Output of a DFT surrogate for possibly hypothetical materials.

compound	space group	functional	bulk modulus [GPa]
Au5 Pt6	No. 65	ML-r²SCAN	210
Ce2 K16 Se4 Te2 Zr3	No. 156	ML-r²SCAN	9.9